formula & symmetry & functional & clamped-ion dielectric permittivity ε(∞) \\
\hline
GeSiTe3 & R3 & ML-r2SCAN & 10.2 \\